Ni3Ge7 [Im-3m, #229] was studied in ML-r2SCAN, where its ΔHf equals 0.05 eV per atom.

amorphous Si57La22Al21 oxynitride with 50% N was studied in ML-r2SCAN+rVV10 (remark: a learned potential made the glass), where its Young's modulus equals 132 GPa.

Within ML-HSE06, Ge5Si17Te78 glass (at.%) (remark: a learned potential made the glass) is found to have an estimated Eg excluding tail states of 1.46 eV.

the Nb(100)/monolayer ZrNCl junction was studied in ML-r2SCAN+rVV10, where its work of separation without relaxation equals 1.17 J/m2.

the AlHf3Zn4Ge4(100) surface [Fmm2, #42] was studied in ML-r2SCAN, where its surface formation energy equals 1.19 J/m2.

the LaAl0.75In0.25O3/KNbO3 heterojunction, (001) orientation, at the in-plane lattice constant of SrZr0.5Hf0.5O3 was studied in an ML model of a dielectric-dependent hybrid+SOC (remark: this method failed a lab check), where its valence-band edge of the first layer above that of the second layer equals -0.28 eV.

Fr2(OH)F [C2/c, #15] was studied in ML-r2SCAN, where its hole effective mass equals 7.0 m_e.

Gd2Zr2O7 [Amm2] was studied in ML-HSE06, where its estimated bandgap energy equals 5.01 eV.

Ge0.54Mg0.46O1.238N0.201 glass was studied in an ML model of a learned potential, where its density equals 3.55 g/cm3.

Within ML-r2SCAN+rVV10 with HSE06 band edges, ZnTe(110) with a PdSi(011) overlayer, lattice match 2 (remark: this method failed a lab check) is found to have a Schottky barrier to the conduction band of 1.24 eV.

Within ML-r2SCAN, Li3Ca2PN4 [P21, #4] is found to have an ε∞ (r2SCAN) of 4.58.

Within ML-r2SCAN+rVV10, the Ag(111)/monolayer arsenene junction is found to have a work of separation without relaxation of 0.83 J/m2.